Calculated results with some random noise added

Q: What does approximate DFT-HSE06 give for Mg migration by the interstitial mechanism in SiO2 [P3221] (α-quartz, charge +2)?
A: The [0 0 1] migration barrier is 0.02 eV.

Task: estimate the approximate DFT-HSE06 result for La on Hf's site next to Si on Hf's site in HfO2 [Pca21] (remark: the host may rearrange around La_Hf–Si_Hf(+2); the host may rearrange around La_Hf(+1)).
Answer: binding energy (positive = bound) for La_Hf^{1+} + Si_Hf^{1+} -> (La_Hf-Si_Hf)^{2+} 0.53 eV

Task: estimate the approximate DFT-HSE06 result for F on O's site next to Nb on Zr's site in monoclinic ZrO2 [P21/c].
Answer: binding energy (positive = bound) for Fermi level at the host's own trapped hole's level -0.22 eV

Task: estimate the approximate DFT-HSE06 result for C on Si's site next to F on C's site in 4H-SiC [P63mc].
Answer: trap level Et − Ev (1−/3−) 2.9 eV

Q: What does approximate DFT-HSE06 give for a vacant Ga site paired with Ca replacing Ga in beta-gallium oxide [C2/m] (remark: Ca_Ga–v_Ga(+3) can rearrange into a lower defect; the host may rearrange around Ca_Ga–v_Ga(+3); Ca_Ga–v_Ga(0) can rearrange into a lower defect; Ca_Ga–v_Ga can rearrange into a lower defect)?
A: The trap level Et − Ev (3+/0) is 0.38 eV.

Task: estimate the approximate DFT-HSE06 result for Al vacancy in wurtzite AlN [P63mc] (remark: v_Al can rearrange into a lower defect).
Answer: trap level Et − Ev (0/1−) 2.19 eV

Task: estimate the approximate DFT-HSE06 result for Sc on Hf's site next to Sr on Hf's site in HfZrO4 [Pc] (an ordered alloy).
Answer: binding energy (positive = bound) for Sc_Hf^{0} + Sr_Hf^{0} -> (Sc_Hf-Sr_Hf)^{0} 0.89 eV